Surrogate-model predictions

| compound | theory | remark | work of separation (WoS) [J m-2] |
|---|---|---|---|
| In(101) on a Sr3SnO(100) substrate | ML-predicted r2SCAN+rVV10 | - | 1.2 |
| ScGe2(010) on a NdPt2(100) substrate | ML-predicted r2SCAN+rVV10 | - | 3.4 |
| P63mc CdSe(11-20) on Pnma Cd2GeAs4(001) | ML-predicted r2SCAN+rVV10 | - | 0.4 |
| CuAu(110) on a RuGa2(001) substrate | ML-predicted r2SCAN+rVV10 | this method failed a lab check: work of separation | 2.9 |
| Pm-3m ZrRu(100) on Cmcm ScGe2(021) | ML-predicted r2SCAN+rVV10 | - | 4 |
| IrO2(100) on a HfN(100) substrate | ML-predicted r2SCAN+rVV10 | - | 4.3 |
| Sc5Ge3(10-10) on a ThNi2(10-10) substrate | ML-predicted r2SCAN+rVV10 | - | 3.7 |
| YP(100) on a MoP2(010) substrate | ML-predicted r2SCAN+rVV10 | - | 0.9 |